## K4Au2TeSb (space group Amm2)
ML-r2SCAN+rVV10 results
effective mass of a hole (m*_h): 1.77 m0

## LaAl3Br12 (space group P3121)
ML-r2SCAN+rVV10 results
effective mass of a hole (m*_h): 12.6 m0

## Mn2GeSe4 (space group No. 121)
ML-r2SCAN+rVV10 results
effective mass of a hole (m*_h): 1.96 m0

## Be2BSb2Br (space group R-3m)
ML-DFT (r2SCAN) results
effective mass of a hole (m*_h): 0.38 m0

## ThTe2 (space group No. 90)
ML-DFT (r2SCAN) results
effective mass of a hole (m*_h): 0.47 m0

## WUBa2S6 (space group No. 2)
ML-r2SCAN+U results
effective mass of a hole (m*_h): 2.07 m0

## Sr3O2S (space group P-3m1)
ML-DFT (r2SCAN) results
effective mass of a hole (m*_h): 1.47 m0

## SrSb2B4O12 (space group No. 15)
ML-DFT (r2SCAN) results
effective mass of a hole (m*_h): 5.4 m0

## CdRbBP2O8 (space group No. 2)
ML-DFT (r2SCAN) results
effective mass of a hole (m*_h): 12.1 m0

## Ca2SiTe4 (space group No. 62)
ML-r2SCAN+rVV10 results
effective mass of a hole (m*_h): 1.01 m0

## TlNiInCl6 (space group P312)
ML-r2SCAN+U+rVV10 results
effective mass of a hole (m*_h): 1.43 m0

## C30H36Al2Cd4 (space group No. 2)
ML-r2SCAN+rVV10 results
effective mass of a hole (m*_h): 3.8 m0

## Al2HAgN4O2 (space group No. 14)
ML-r2SCAN+rVV10 results
effective mass of a hole (m*_h): 1.96 m0

## TaSr3LiO6 (space group No. 167)
ML-DFT (r2SCAN) results
effective mass of a hole (m*_h): 3.8 m0

## O6H8N6 (space group No. 15)
ML-r2SCAN+rVV10 results
effective mass of a hole (m*_h): 6.0 m0

## NaK5O2Cl2 (space group No. 38)
ML-r2SCAN+rVV10 results
effective mass of a hole (m*_h): 2.31 m0

## Ag3Ce3Sb4 (space group No. 220)
ML-r2SCAN+rVV10 results
effective mass of a hole (m*_h): 5.4 m0

## Pt2NaSe3 (space group No. 186)
ML-DFT (r2SCAN) results
effective mass of a hole (m*_h): 1.82 m0

## CrSrF6 (space group No. 12)
ML-r2SCAN+U results
effective mass of a hole (m*_h): 7.5 m0

## Fr3Mg2GeI9 (space group R3m)
ML-r2SCAN+rVV10 results
effective mass of a hole (m*_h): 1.06 m0

## SmCsP4O12 (space group No. 14)
ML-DFT (r2SCAN) results
effective mass of a hole (m*_h): 23.7 m0

## Pu3NiRb2O12 (space group No. 166)
ML-DFT (r2SCAN) results
effective mass of a hole (m*_h): 6.0 m0

## Mn3(AsO4)2 (space group I-4)
ML-r2SCAN+U results
effective mass of a hole (m*_h): 8.3 m0

## Cd4Te3Se (space group No. 2)
ML-DFT (r2SCAN) results
effective mass of a hole (m*_h): 0.60 m0

## BaGeSiO5 (space group C2/c)
ML-DFT (r2SCAN) results
effective mass of a hole (m*_h): 2.98 m0

## CdZnMg2SrSe5 (space group No. 4)
ML-r2SCAN+rVV10 results
effective mass of a hole (m*_h): 1.26 m0

## Sc3SbS3 (space group No. 214)
ML-r2SCAN+rVV10 results
effective mass of a hole (m*_h): 0.47 m0

## Rh3BiGaIn3S12 (space group No. 8)
ML-r2SCAN+rVV10 results
effective mass of a hole (m*_h): 1.67 m0

## Rh2CoSiO6 (space group No. 146)
ML-r2SCAN+U results
effective mass of a hole (m*_h): 5.3 m0

## EuCs2I2F2 (space group No. 6)
ML-r2SCAN+rVV10 results
effective mass of a hole (m*_h): 43 m0

## MnZn2S3 (space group No. 9)
ML-DFT (r2SCAN) results
effective mass of a hole (m*_h): 1.72 m0

## AlPbY3S7 (space group No. 173)
ML-DFT (r2SCAN) results
effective mass of a hole (m*_h): 1.17 m0